ML-r2SCAN predicts that tetragonal Ni2 Ru1 Sc1 Si1 (P4/mmm) has an intraband plasma frequency of 3.80 eV.
ML-r2SCAN with HSE06 band edges gives a magnesium self-interstitial in monoclinic Mg1 Nb2 O6 (C2/c) (remark: further charges may be stable) a (+1/0) charge transition level above the VBM of 4.27 eV.
ML-r2SCAN+rVV10 gives tetragonal As1 Ga1 Pb2 (P-421m) a formation enthalpy of -0.02 eV per atom.
ML-r2SCAN gives a neutral dysprosium-site vacancy in orthorhombic Dy5 Ru2 Te2 (Cmcm) (μ_Dy at the Dy-rich limit) a formation enthalpy of 1.96 eV.
ML-r2SCAN gives Ir at infinite dilution in hexagonal Ru (P63/mmc) a solution energy relative to the elemental solute of -0.06 eV.
ML-r2SCAN gives tetragonal F1 Fe1 Ru1 Sb1 (P4/nmm) a formation enthalpy of -0.65 eV per atom.
ML-r2SCAN with HSE06 band edges predicts that substitutional carbon on the tellurium site in orthorhombic Cs2 Ge1 Te4 (Pnma) (remark: further charges may be stable) has a (0/-1) charge transition level above the VBM of 0.85 eV.
ML-r2SCAN+rVV10 gives a film of Ru (0001) on NbB (111) (remark: this method failed a lab check) an interfacial work of separation of 5.12 J/m2.